Estimated by a model fitted to DFT

Compound & Functional & Ideal work of separation [J/m2] \\
\hline
4H SiC(10-10) on P-31m CaSb2O6(11-20) & ML-predicted r²SCAN+rVV10 & 3.02 \\